# Properties predicted by machine learning for real and hypothetical materials

[ML-r²SCAN] Sr2NpN3 (Cmc21): bulk modulus = 82 GPa
[ML-DFT-LDA] NbFe4Ru(1 0 0) slab (F-43m): work function = 4.59 eV